Machine-learning estimates for real and hypothetical materials (not calculations).

C12H14N4 [P-1]; ML-hybrid DFT (HSE06); estimated direct gap E_g^dir: 3.6 eV
C13H14O2S2 [P422]; ML-DFT (r2SCAN); estimated direct gap E_g^dir: 3.4 eV